- ScRu on F-terminated diamond(111): ML-r2SCAN with HSE06 band edges (remark: this method failed a lab check) Φ$_{Bn}$ 0.92 eV
- ZrH on Ge(111): ML-r2SCAN with HSE06 band edges (remark: this method failed a lab check) Φ$_{Bn}$ 0.51 eV
- OsB$_{2}$ on 6H-SiC(000$\bar{1}$): ML-r2SCAN with HSE06 band edges (remark: this method failed a lab check) Φ$_{Bn}$ 1.02 eV
- TaPt$_{3}$ on O-terminated diamond(111): ML-r2SCAN with HSE06 band edges (remark: this method failed a lab check) Φ$_{Bn}$ 3.50 eV
- HfC on CdSe(000-1): ML-r2SCAN with HSE06 band edges (remark: this method failed a lab check) Φ$_{Bn}$ -0.05 eV
- Lu on GaN(000-1): ML-r2SCAN with HSE06 band edges (remark: this method failed a lab check) Φ$_{Bn}$ 0.29 eV
- ZrPd$_{3}$ on c-BN(110): ML-r2SCAN with HSE06 band edges (remark: this method failed a lab check) Φ$_{Bn}$ 2.80 eV
- ZrRh$_{3}$ on Ge(111): ML-r2SCAN with HSE06 band edges (remark: this method failed a lab check) Φ$_{Bn}$ 0.62 eV
- MoN on AlGaN$_{2}$(0001): ML-r2SCAN with HSE06 band edges (remark: this method failed a lab check) Φ$_{Bn}$ 1.34 eV
- NiSb on AlSb(110): ML-r2SCAN with HSE06 band edges (remark: this method failed a lab check) Φ$_{Bn}$ 0.99 eV
- ZrPd$_{3}$ on ZnS(001): ML-r2SCAN with HSE06 band edges (remark: this method failed a lab check) Φ$_{Bn}$ 1.10 eV
- Zr$_{3}$In on Si(110): ML-r2SCAN with HSE06 band edges (remark: this method failed a lab check) Φ$_{Bn}$ 0.30 eV
- WIr on InAlAs$_{2}$(001): ML-r2SCAN with HSE06 band edges (remark: this method failed a lab check) Φ$_{Bn}$ 0.65 eV
- LaCu2 on 3C-SiC(110): ML-r2SCAN with HSE06 band edges (remark: this method failed a lab check) Φ$_{Bn}$ 0.69 eV
- CuSe2 on ZnO(10-10): ML-r2SCAN with HSE06 band edges (remark: this method failed a lab check) Φ$_{Bn}$ 0.76 eV
- Ru$_{2}$P on AlGaN$_{2}$(000$\bar{1}$): ML-r2SCAN with HSE06 band edges (remark: this method failed a lab check) Φ$_{Bn}$ 1.94 eV
- Mg$_{2}$Cu on CdTe(001): ML-r2SCAN with HSE06 band edges (remark: this method failed a lab check) Φ$_{Bn}$ 0.04 eV
- LaH$_{2}$ on F-terminated diamond(100): ML-r2SCAN with HSE06 band edges (remark: this method failed a lab check) Φ$_{Bn}$ 0.29 eV
- Hf$_{5}$Sn$_{3}$ on c-BN(110): ML-r2SCAN with HSE06 band edges (remark: this method failed a lab check) Φ$_{Bn}$ 3.03 eV
- Nb3Sn on ZnO(0001): ML-r2SCAN with HSE06 band edges (remark: this method failed a lab check) Φ$_{Bn}$ -0.58 eV
- TiC on 4H-SiC(0001): ML-r2SCAN with HSE06 band edges (remark: this method failed a lab check) Φ$_{Bn}$ 1.25 eV
- ScIr on Ge(100): ML-r2SCAN with HSE06 band edges (remark: this method failed a lab check) Φ$_{Bn}$ 0.31 eV
- PdPb2 on AlGaN2(0001): ML-r2SCAN with HSE06 band edges (remark: this method failed a lab check) Φ$_{Bn}$ 1.51 eV
- V3B2 on CdSe(10-10): ML-r2SCAN with HSE06 band edges (remark: this method failed a lab check) Φ$_{Bn}$ -0.24 eV
- Hf2Ga on GaAs(001): ML-r2SCAN with HSE06 band edges (remark: this method failed a lab check) Φ$_{Bn}$ 0.55 eV
- RuO$_{2}$ on 6H-SiC(000$\bar{1}$): ML-r2SCAN with HSE06 band edges (remark: this method failed a lab check) Φ$_{Bn}$ 1.77 eV
- YIr on N-terminated diamond(111): ML-r2SCAN with HSE06 band edges (remark: this method failed a lab check) Φ$_{Bn}$ 1.15 eV
- VCoSi on InAs(001): ML-r2SCAN with HSE06 band edges (remark: this method failed a lab check) Φ$_{Bn}$ -0.35 eV
- NiAs2 on AlGaSb2(001): ML-r2SCAN with HSE06 band edges (remark: this method failed a lab check) Φ$_{Bn}$ 0.58 eV
- Cu$_{2}$Sb on ZnO(0001): ML-r2SCAN with HSE06 band edges (remark: this method failed a lab check) Φ$_{Bn}$ -0.26 eV
- WNi4 on 4H-SiC(000-1): ML-r2SCAN with HSE06 band edges (remark: this method failed a lab check) Φ$_{Bn}$ 1.33 eV
- LaZn$_{4}$ on Cd$_{2}$SeTe(110): ML-r2SCAN with HSE06 band edges (remark: this method failed a lab check) Φ$_{Bn}$ -0.29 eV